Properties predicted by machine learning for real and hypothetical materials:

## IrSbSe(110) surface (P213), from the bulk band edges
ML-DFT-HSE06 results
ionization energy: 5.57 eV

## Fe4Bi3LaO12(010) surface (Pm), from the bulk band edges
ML-r2SCAN+U results
ionization energy: 5.90 eV

## Ni2MoC8N8(211) surface (I4/mcm), from the bulk band edges
ML-DFT-r2SCAN results
ionization energy: 5.66 eV

## PaTbO4(11-1) surface (C2/c), from the bulk band edges
ML-DFT-HSE06 results
remark: 4f levels left out
ionization energy: 6.43 eV